At the ML model of a dielectric-dependent hybrid + SOC level, the AgTaO3/SrxPb1−xTiO3 (x = 0.5) heterojunction (substrate: BaSn0.75Ti0.25O3(001)) (remark: this method failed a lab check) shows a valence-band offset (AgTaO3 minus Sr0.5Pb0.5TiO3) of -0.4 eV.